Estimates from a network trained on simulations for possibly hypothetical materials (not simulated directly)

Cr$_2$S$_3$ [#148], (11$\bar{2}$3) face / ML-r²SCAN / ionisation energy 5.63 eV